A fitted model's guesses for materials that may not exist.

RbCs3Li12Si4O16 [No. 87] was studied in ML-r2SCAN, where its average electron effective mass equals 0.55 m₀.
Within ML-r2SCAN, In18RuMoReO36 [No. 143] is found to have an average electron effective mass of 10.6 m₀.
C5H6ClN3O2 [No. 2] was studied in ML-r²SCAN+rVV10, where its average electron effective mass equals 6.0 m₀.
Within ML-r²SCAN+rVV10, without spin-orbit coupling, over all directions, WSBr [F-43m] is found to have an average electron effective mass of 0.74 m₀.
Within ML-r2SCAN, Li2ZnSi2O6 [Fdd2] is found to have an average electron effective mass of 0.53 m₀.
Within ML-r2SCAN, SrVOF5 [No. 57] is found to have an average electron effective mass of 21.0 m₀.
ordered Hg0.8Zn0.2Br2 [No. 122] was studied in ML-r²SCAN+rVV10, where its average electron effective mass equals 0.31 m₀.
Ba5Er2Al2ZrO13 [No. 194] was studied in ML-r2SCAN, where its average electron effective mass equals 0.95 m₀.
Li5GaS4 [No. 111] was studied in ML-r2SCAN, where its average electron effective mass equals 0.46 m₀.
Sr3ZnPtO6 [No. 1] was studied in ML-r2SCAN, where its average electron effective mass equals 5.1 m₀.
Al4HfCSe6 [No. 216] was studied in ML-r2SCAN, where its average electron effective mass equals 0.44 m₀.
Na3CP3O9H [No. 1] was studied in ML-r²SCAN+U, where its average electron effective mass equals 2.38 m₀.